{"compound": "Ba8Al10O5(BO3)12", "space_group": "P-1", "system": "Ge substitutional on Al (Ge_Al), under the most favorable growth conditions for the defect", "method": "ML-r²SCAN with HSE06 band edges", "remark": "further charges may be stable", "formation energy for EF in the middle of the band gap [eV]": 0.39}